Approximate values: calculated results with some random noise added.

For the monovacancy formation energy for vacancy-assisted diffusion of substitutional Ge on Ir sites in fcc Ir, the approximate DFT-r2SCAN value is 1.78 eV.
In this work, the monovacancy formation energy for vacancy-assisted diffusion of substitutional Ag on Nb sites in bcc Nb at the approximate DFT-r2SCAN level is 2.35 eV.
The table lists the approximate DFT-r2SCAN monovacancy formation energy for Au migration by the vacancy mechanism in W (Im-3m, bcc, on W's site, paired with a vacancy of W) as about 4.1 eV.
For Ta migration by the vacancy mechanism in Ti (P63/mmc, hcp, on Ti's site, paired with a vacancy of Ti), we find the approximate DFT-r2SCAN monovacancy formation energy to be 2.32 eV.
For Ti migration by the vacancy mechanism in Ir (Fm-3m, fcc, on Ir's site, paired with a vacancy of Ir), the monovacancy formation energy at the approximate DFT-r2SCAN level of theory is 1.44 eV.
The approximate DFT-r2SCAN functional places the monovacancy formation energy for Ga migration by the vacancy mechanism in Cu (Fm-3m, fcc, on Cu's site, paired with a vacancy of Cu) at 1.04 eV.
Based on approximate DFT-r2SCAN, the monovacancy formation energy for vacancy-assisted diffusion of substitutional W on Ta sites in bcc Ta is estimated at 3.03 eV.
Note on Au migration by the vacancy mechanism in Ti (P63/mmc, hcp, on Ti's site, paired with a vacancy of Ti): monovacancy formation energy with approximate DFT-r2SCAN is 2.44 eV.
Here the monovacancy formation energy for vacancy-assisted diffusion of substitutional In on Al sites in fcc Al is given by approximate DFT-r2SCAN as about 0.99 eV.
Evaluating the monovacancy formation energy for vacancy-assisted diffusion of substitutional Sn on Ti sites in hcp Ti with approximate DFT-r2SCAN gives about 2.15 eV.
For reference, the approximate DFT-r2SCAN monovacancy formation energy for vacancy-assisted diffusion of substitutional Pd on Nb sites in bcc Nb is about 2.31 eV.
Applied to vacancy-assisted diffusion of substitutional Ga on Mo sites in bcc Mo, approximate DFT-r2SCAN gives the monovacancy formation energy as 3.23 eV.
